Values estimated by a neural network for materials that may not exist (not simulated directly)

crystal  symmetry  case  theory  remark  result
spinel Dy2MgSe4  -  (331)-oriented surface  ML-r2SCAN+rVV10  4f levels left out  ionization potential (IP) 5.40 eV
amorphous SiO2/HfO2 stack with an oxide layer whose cations are 50% molybdenum and 50% magnesium at a combined areal density of 10.9×10¹⁴ cm⁻²  -  -  ML-DFT-r2SCAN  a learned potential made the glass; this method failed a lab check; the HfO2 is largely crystalline  ΔVt -0.240 V
ZnMn2SnO6  R3  -  ML-r2SCAN+U  -  shear elastic modulus 65 GPa
Ir3PdCu2Ag3  Amm2  -  ML-DFT-r2SCAN  -  estimated band gap 0.00 eV
AuMo6Te6  C2  (100)-oriented surface  ML-r2SCAN+rVV10  -  surface energy per unit area 0.25 J/m2
non-crystalline B0.43Ga0.4Al0.17O1.225N0.183  -  -  ML-r2SCAN with HSE06's shift  a learned potential made the glass; this method failed a lab check  estimated E_g (Tauc) 4.67 eV
non-crystalline Sb45Ta10Se45  -  -  ML-r2SCAN with HSE06's shift  a learned potential made the glass; this method failed a lab check  estimated E_g (Tauc) 0.89 eV
K2NaScF6  Fm-3m  -  ML-DFT-r2SCAN  -  m_h* 6.6 mₑ